Properties predicted by machine learning for materials that may not exist (not first-principles results):

| crystal | symmetry | functional | remark | result |
|---|---|---|---|---|
| ZnCs4P2 | R-3m | ML-r2SCAN+rVV10 | - | bulk modulus 15.0 GPa |
| CoHoO3 | P21/m | ML-r2SCAN+U | 4f levels left out | estimated band gap 1.84 eV |